Predictions of a model fitted to DFT for materials that may not exist.

Crystal; Space group; Case; Theory; Remark; Result
Sr2Ta2V7MoO26; Cmme, no. 67; -; ML-r2SCAN+U; -; electron band mass 3 m_0
Y(CO2)F; P2_1/m, no. 11; absolute temperature 300 K; ML-r2SCAN; -; lattice thermal conductivity without isotope scattering 5 W/(m·K)
dysprosium vanadium boride (DyVB4); Pbam, no. 55; (211) surface plane; ML-r2SCAN; -; work function Φ 3.9 eV
amorphous Si74Sc20Co6 oxynitride with 15% N; -; -; ML-r2SCAN; a learned potential made the glass; formation energy per atom -2.7 eV per atom
bismuth indium selenide (BiIn2Se4); P4/nnc, no. 126; nitrogen substitutional on selenium; ML-r2SCAN+rVV10 with HSE06 band edges; further charges may be stable; E(0/-1) - E_VBM 0.6 eV
V-Pt-Ga compound VPt9Ga2; P4/mmm, no. 123; -; ML-r2SCAN; -; average linear thermal expansivity at room temperature 10 10⁻⁶/K
rubidium tin antimonide (RbSn2Sb2); C2/m, no. 12; migration of the antimony vacancy, ion charge: -3, path: the easiest; ML-r2SCAN+rVV10 on a learned potential's paths; -; activation barrier for hopping 0.6 eV
amorphous SiO2/HfO2 stack with an oxide layer whose cations are 50% silver and 50% magnesium; -; -; ML-r2SCAN; "a learned potential made the glass; this method failed a lab check; the HfO2 is largely crystalline"; shift in threshold voltage -0.79 V
Zr-Ir-Al compound Zr2IrAl3; R-3m, no. 166; (11-20) surface plane; ML-RPBE; -; DFT-RPBE adsorption energy E_ads of H -0.7 eV
Na-La-Sn compound NaLaSn; F-43m, no. 216; -; ML-r2SCAN+rVV10; -; electron band mass 0.5 m_0
Nd-Y-Pd compound NdYPd; P-62m, no. 189; -; ML-r2SCAN; -; bulk resistivity at room temperature 151 μΩ·cm
CaGa4O7(20-1)/AlSb(111)B interface; -; -; ML-r2SCAN+rVV10 with HSE06 band edges; -; valence band offset of CaGa4O7 with respect to AlSb -3.2 eV
Ca-Y-Ag-Al compound CaY2Ag2Al7; R-3m, no. 166; -; ML-r2SCAN; -; E_f -0.4 eV per atom
Pd-Cu-Al compound Pd4Cu4Al; P2/m, no. 10; -; ML-r2SCAN; -; plasma frequency ωp 5.6 eV
crystalline TiYC2 deposited on a-ZrO2, interfacial oxygen 2 nm⁻²; -; -; ML-r2SCAN; "a learned potential made the glass; this method failed a lab check"; eWF 3.5 eV
C2H7O2N3; P-1, no. 2; -; ML-HSE06; -; predicted Eg 5.8 eV